1. YAg5PF13 (I-4m2): ML-r2SCAN polaron-renormalized electron effective mass 1.6 mₑ
2. W3In2MgSe9S (P21/m): ML-r2SCAN polaron-renormalized electron effective mass 0.8 mₑ
3. ErNaO2 (C2/c): ML-r2SCAN polaron-renormalized electron effective mass 0.6 mₑ
4. BaLa2HfO6 (R3): ML-r2SCAN polaron-renormalized electron effective mass 1.0 mₑ